Estimates only: a machine-learned model predicted what each named method would give, and no value below is a calculation or measurement. Some random noise has been added.

The predicted work of separation (relaxed, with the impurity staying on whichever surface gives the lower energy) for Ga(010) on SiC(112̄0) (4H type) with H at a dose of 1.1e15 cm^-2 trapped beneath the film (remark: this method failed its lab check), using surrogate r²SCAN+rVV10, is about 0.98 J/m².
Within surrogate r²SCAN+rVV10, the relaxed work of separation (impurity left on the energetically preferred surface) for the W(110)/molybdenum disilicide-type WSi₂(101) interface with 1.05 ML of Mn (remark: this method has passed no lab check, and failed one on pairs that react) comes to 5.5 J/m².
Modelling an overlayer of In(101) on paratellurite-type TeO₂(101) with 13.9 H atoms per square nanometre at the buried interface (remark: this method failed a lab check: a work of adhesion's change between two substrates) with surrogate r²SCAN+rVV10, one finds that the separation energy per unit area (after relaxation, impurity kept on the side that minimizes the energy) is 0.30 J/m².
Checked the surrogate r²SCAN separation energy per unit area (after relaxation, impurity kept on the side that minimizes the energy) for Nb(110) deposited over S at an areal density of 10.1 nm^-2 on Zr-ended orthorhombic perovskite-type CaZrO₃(010) (remark: not checked against measurements) and got 0.4 J/m².
Surrogate r²SCAN+rVV10 predicts the work of separation after relaxation for Pb(111) on scheelite-type CaMoO₄(112) with a sheet density of 1.2e15 C atoms per cm² between them (remark: this method failed a lab check: a work of adhesion's change between two substrates) to be 0.30 J/m².
The short answer is that the surrogate r²SCAN relaxed separation energy per unit area for the CuPd(110)/rock salt-type VN(001) boundary decorated with 6.6e14 atoms/cm² of Al (remark: not checked against measurements) is 1.8 J/m².
Question: For Pt(001) deposited over 7.2 atoms of S per square nanometre on wurtzite-type ZnO(101̄0) (remark: not checked against measurements), what is the relaxed separation work (lower of the values for leaving the impurity on the film or on the substrate) in surrogate r²SCAN? Answer: about 0.1 J/m².
According to surrogate r²SCAN+rVV10, the impurity-modified work of separation for the RuAl(110)/β-YF3-type YF₃(111) interface with 3.4e14 atoms/cm² of H (remark: this method failed a lab check: a work of adhesion's change between two substrates) equals 0.7 J/m².
In the surrogate r²SCAN+rVV10 description of Ta(110) bonded to TiSi₂(010) (C54 type) with Mg at 0.62 monolayer coverage in between (remark: this method has passed no lab check, and failed one on pairs that react), the work of separation is 2.34 J/m².
If surrogate r²SCAN+rVV10 is used for the Cd(0001)/Al₂O₃(100) (β-gallia type) interface after the addition of 12.3 atoms/nm² of Si (remark: this method failed a lab check: a work of adhesion's change between two substrates), the resulting relaxed adhesion energy (work per area to split the interface, minimized over which surface keeps the impurity) is about 0.2 J/m².
Here the work of separation after relaxation for Pd(111) deposited over B at 3/4 monolayer coverage on orthorhombic perovskite-type SrSnO₃(001) (remark: not checked against measurements) is given by surrogate r²SCAN as 2.11 J/m².
Turning to the Au(001)/MnP-type IrSi(011) stack with C at 4.3 atoms per nm² between the layers (remark: not checked against measurements), the surrogate r²SCAN work of separation after relaxation amounts to 1.4 J/m².
In the surrogate r²SCAN+rVV10 description of the Cu(111)/anti-anatase-type Mo₂N(001) stack with 1.2e15 S atoms per square centimetre between the layers (remark: this method has passed no lab check, and failed one on pairs that react), the relaxed separation energy per unit area is 1.6 J/m².
Q: What is the surrogate r²SCAN+rVV10 relaxed work of separation (cost per unit area of detaching the film, with the impurity on the more favourable face) for the interface between Ag(111) and ZrO₂(001) (tetragonal zirconia type) containing F impurities at 9.3e14 cm⁻² (remark: this method failed a lab check: a work of adhesion's change between two substrates)? A: about 1.6 J/m².
We report the surrogate r²SCAN+rVV10 relaxed separation work for Ag(111) in contact with Mo-ended CuAl2-type Mo₂B(001) across an interface containing N at 13.1 atoms per nm² (remark: this method has passed no lab check, and failed one on pairs that react) as about 0.98 J/m².
